Machine-learning estimates, not calculations

We ran ML-estimated HSE on N_C-Fe_i in 4H-SiC [P6_3mc, hexagonal] (remark: shallow levels aren't counted) and found that its donor ionization energy (+/0) is 0.12 eV.
When In_Zr-Li_i in monoclinic ZrO2 [P2_1/c, monoclinic] is calculated with ML-estimated HSE (remark: shallow levels aren't counted), the (0/2-) thermodynamic transition level below the conduction band edge is 0.03 eV.
We ran surrogate HSE on Ag_Si-Va_Si in Si (remark: shallow levels aren't counted) and found that its (0/-) thermodynamic transition level below the conduction band edge is 0.73 eV.
When C_Hf-Re_Si in hafnon (HfSiO4) is calculated with ML-HSE (remark: shallow levels aren't counted), the donor ionization energy (+/0) is 3.16 eV.